Surrogate-model predictions

| Crystal | System | Functional | Binding energy with the Fermi level at the host's own trapped hole's level [eV] |
|---|---|---|---|
| monoclinic HfO2 | Cu_i interstitial paired with interstitial N | surrogate HSE06 | -1.42 |